At the ML-r2SCAN level, BPdSc2 in Cmcm shows a mean interband ε″ (800–2500 nm) of 30. According to ML-r2SCAN+U, Ba2NiO9S3 in P2 has an elastic stiffness C44 of 23 GPa. According to ML-r2SCAN+rVV10, a neutral N vacancy in C6H5Cl2N in P21/c (N-rich) has an unrelaxed formation energy E_f of 6 eV. At the ML-r2SCAN+U level, MnMoO6Sr2 in P21/c shows a largest local moment of 4 μ_B. According to ML-r2SCAN, GaNi3Si5 in P3m1 has a maximum plasma energy ħω_p of 6.3 eV. According to ML-r2SCAN+U, Ni2O5Pd3 in P42/m has a volume per atom of 11 Å^3/atom. According to ML-r2SCAN+rVV10 with HSE06 band edges, the WC(10-10)/AlSb(100) interface (remark: this method failed a lab check) has a hole barrier height of 0.5 eV. According to ML-GW (G0W0@r2SCAN), Cu6GeMoS8 in F-43m has a predicted Eg^dir (with SOC) of 1.1 eV. At the ML-r2SCAN level, BiPSb4Se2 in P2/m shows an ε″(633 nm) of 38. At the ML-r2SCAN shifted to the HSE06 gap level, ordered Rb0.5Li0.5VS3 in C2/c shows a lowest photon energy with direct absorption coefficient α_dir ≥ 10 μm⁻¹ of 1.9 eV. According to ML-r2SCAN+U, Al2FeMgO6 in P-1 has a pressure derivative of the band gap of 5 meV/GPa. At the ML-r2SCAN level, Ca23CrGe4S32 in P1 shows a cohesive energy Ec of 4.6 eV/atom.